At the ML-r²SCAN shifted to the HSE06 gap level, Ag₃B₆O₁₀Br (space group #62) shows a refractive index at 589 nm (along c) of 1.79. At the ML-r²SCAN+rVV10 shifted to the HSE06 gap level, KIBr4 (space group I4/mcm) shows a refractive index at 589 nm (along c) of 2.61. At the ML-r²SCAN shifted to the HSE06 gap level, Bi₂LaFr₃O₆ (space group #164) shows a refractive index at 589 nm (along c) of 2.01. According to ML-r²SCAN+U shifted to the HSE06 gap, MoVBaF₆ (space group #147) has a refractive index at 589 nm (along c) of 1.63. At the ML-r²SCAN shifted to the HSE06 gap level, CeBeIn2N4 (space group Cmcm) shows a refractive index at 589 nm (along c) of 3.25. According to ML-r²SCAN+rVV10 shifted to the HSE06 gap, K2MnZr2S6 (space group C2/m) has a refractive index at 589 nm (along c) of 2.40. At the ML-r²SCAN shifted to the HSE06 gap level, Cs2In2Si2Te3PbO19 (space group R-3m) shows a refractive index at 589 nm (along c) of 1.93. At the ML-r²SCAN shifted to the HSE06 gap level, KFe₃Sb₂O₈ (space group #164) shows a refractive index at 589 nm (along c) of 1.99. According to ML-r²SCAN shifted to the HSE06 gap, RuSrTeO₆ (space group #149) has a refractive index at 589 nm (along c) of 2.05. At the ML-r²SCAN shifted to the HSE06 gap level, CaLi₂SiS₄ (space group #121) shows a refractive index at 589 nm (along c) of 2.21. According to ML-r²SCAN+rVV10 shifted to the HSE06 gap, Sr₁₁Ba₈Sb₁₄As₂ (space group #10) has a refractive index at 589 nm (along c) of 3.68. According to ML-r²SCAN+U shifted to the HSE06 gap, UCaRbCl₆ (space group #163) has a refractive index at 589 nm (along c) of 1.65. At the ML-r²SCAN shifted to the HSE06 gap level, wadeite-type TiRb₂Si₃O₉ shows a refractive index at 589 nm (along c) of 1.75. At the ML-r²SCAN shifted to the HSE06 gap level, CaAl₃SiO₉B (space group #62) shows a refractive index at 589 nm (along c) of 1.62. According to ML-r²SCAN shifted to the HSE06 gap, Ba₅Si₈O₂₁ (space group #9) has a refractive index at 589 nm (along c) of 1.63. According to ML-r²SCAN shifted to the HSE06 gap, VAlNaO₄F (space group #15) has a refractive index at 589 nm (along c) of 1.88.